rhombohedral YIrF₆ in R3̄, rhombohedral, oxygen dopant on a fluorine site (O_{F}) | ML-r²SCAN with HSE06 band edges (remark: further charges may be stable) | charge-state transition level (-1/0) referenced to the VBM 2.30 eV
triclinic Ga₇GeCAs₇S₃₂ (100) in P1, triclinic | ML-r²SCAN+rVV10 | E_surf 0.36 J m⁻²
CsLuF4 in Pmma | ML-r2SCAN meta-GGA | formation energy -3.90 eV atom⁻¹
hexagonal La₆ZnTe₂ in P6̄2m, hexagonal | ML-r2SCAN meta-GGA | electrical resistivity at 300 K 156 uOhm cm